ML estimates for real and hypothetical materials (not calculations):

compound, symmetry, case, theory, remark, result
LaTl3Cl12, R-3c, (10-11) face, ML-DFT-r2SCAN, -, filled surface states above valence top 0.353 eV
Y2RhAl8, P4/mmm, -, ML-DFT-r2SCAN, -, least unscreened plasma energy over polarisations 3.15 eV
VZrSi, Pnma, "neutral silicon-site vacancy (v_Si), Si-rich limit", ML-DFT-r2SCAN, -, unrelaxed formation energy 4.42 eV
CuMg4O5, P-1, -, ML-r2SCAN+U shifted to the HSE06 gap, -, Abbe number 28.0
Ra3SiO, Pnma, 300 K, ML-DFT-r2SCAN, -, median free path (heat carriers) 13.0 nm
HoTl(110) [Pm-3m] on top of TaRuSb(110) [F-43m], -, -, ML-r2SCAN+rVV10, -, interface dipole -0.30 eV
Y3Zn7Ga4, C2/m, -, ML-DFT-r2SCAN, -, resistivity times mean free path along worst axis 31.2 ×10⁻¹⁶ Ω m²
TiCu2RuF12, P-1, -, ML-r2SCAN+U, -, distance to the next conduction band of its spin 0.07 eV
La2PdAl, Fm-3m, -, ML-DFT-r2SCAN, -, mean sound speed 1.72 km/s
KU(PO4)2, Aem2, -, ML-r2SCAN+U, -, highest phonon frequency 1281 cm-1
Ba2SnO3F2, Pnma, -, ML-DFT-HSE06, -, refractive index 1.73
SrYIn4, Cmcm, -, ML-DFT-r2SCAN, -, resistivity times mean free path 22.3 ×10⁻¹⁶ Ω m²
ZrMn15C8, P1, -, ML-DFT-PBEsol, -, magnetic moment 0.003 μB per atom
Fm-3m PtSn2(111) on C2/m As2Te3(100), -, -, ML-r2SCAN+rVV10 with HSE06 band edges, this method failed a lab check, hole barrier 0.47 eV
TaN(100) [Fm-3m] on top of TaP(001) [I41md], -, -, ML-r2SCAN+rVV10, -, contact potential -1.43 eV
YAu9Ge3, C2/m, -, ML-DFT-r2SCAN, -, lowest plasmon 11.7 eV